ML-r²SCAN predicts that V2ZrY8S3O6 (No. 166) has an elastic constant C11 of 211 GPa.
ML-r²SCAN+rVV10 gives TlSrSbTe3 (No. 11) an elastic constant C11 of 44 GPa.
ML-r²SCAN predicts that the Sr-Mg-Al compound SrMg3Al (No. 11) has an elastic constant C11 of 61 GPa.
ML-r²SCAN predicts that the Y-Cu-Al compound Y6CuAl5 (No. 65) has an elastic constant C11 of 144 GPa.
ML-r²SCAN+U gives Y3TeO7 (C2221) an elastic constant C11 of 225 GPa.
ML-r²SCAN predicts that the Mg-Pd-Bi compound Mg4Pd5Bi (No. 123) has an elastic constant C11 of 115 GPa.
ML-r²SCAN predicts that the Ca-Pt-Ni-In compound CaPt2NiIn (No. 119) has an elastic constant C11 of 145 GPa.
ML-r²SCAN+rVV10 gives RbBaTaSe4 (Pnma) an elastic constant C11 of 37 GPa.
ML-r²SCAN gives HoMn2Si2 (holmium manganese silicide) (No. 139) an elastic constant C11 of 200 GPa.
ML-r²SCAN+U gives NiV2S6 (nickel vanadium sulfide) (No. 60) an elastic constant C11 of 83 GPa.
ML-r²SCAN gives ErNiSi (erbium nickel silicide) (No. 62) an elastic constant C11 of 214 GPa.
ML-r²SCAN+U predicts that Cu3MnInSnO6 (P21/m) has an elastic constant C11 of 193 GPa.
ML-r²SCAN predicts that the Zn-Sc-Au compound ZnScAu4 (No. 123) has an elastic constant C11 of 150 GPa.
ML-r²SCAN+rVV10 gives Hg5Ni3Te5Se4 (No. 160) an elastic constant C11 of 74 GPa.
ML-r²SCAN predicts that the Ca-Ga-Al-Bi compound Ca2Ga4AlBi3 (No. 115) has an elastic constant C11 of 61 GPa.
ML-r²SCAN predicts that TiCd3Co3B6 (titanium cadmium cobalt boride) (No. 187) has an elastic constant C11 of 369 GPa.
ML-r²SCAN+U gives CaMn4O6 (Cmcm) an elastic constant C11 of 267 GPa.
ML-r²SCAN+rVV10 gives Bi7Sn2La9Sr3Se15 (No. 157) an elastic constant C11 of 87 GPa.
ML-r²SCAN+U gives Li4Mn3O7 (lithium manganese oxide) (No. 2) an elastic constant C11 of 243 GPa.
ML-r²SCAN gives the Ba-Sr-Ir compound BaSr6Ir (No. 15) an elastic constant C11 of 26 GPa.
ML-r²SCAN+rVV10 gives BiSCl (No. 129) an elastic constant C11 of 94 GPa.
ML-r²SCAN+rVV10 gives La4Sb2SSe (No. 10) an elastic constant C11 of 113 GPa.
ML-r²SCAN gives the La-Al-Be compound La2Al2Be (No. 143) an elastic constant C11 of 87 GPa.
ML-r²SCAN predicts that Ca2NiO (calcium nickel oxide) (No. 225) has an elastic constant C11 of 129 GPa.
ML-r²SCAN+U predicts that NbV2Bi2SbO12 (P-3) has an elastic constant C11 of 169 GPa.
ML-r²SCAN+rVV10 predicts that LiMn2SbSe4 (No. 121) has an elastic constant C11 of 46 GPa.
ML-r²SCAN gives CuGeSb2 (No. 122) an elastic constant C11 of 71 GPa.
ML-r²SCAN gives SmCr2Si2 (samarium chromium silicide) (No. 129) an elastic constant C11 of 182 GPa.
ML-r²SCAN gives V2Sc10Nd3Si13N3 (No. 1) an elastic constant C11 of 218 GPa.
ML-r²SCAN gives Mg12In6Al (R-3) an elastic constant C11 of 68 GPa.
ML-r²SCAN gives the La-Au-Al compound LaAu2Al5 (No. 194) an elastic constant C11 of 163 GPa.
ML-r²SCAN predicts that Hf4Ta4SiSnC6 (No. 51) has an elastic constant C11 of 445 GPa.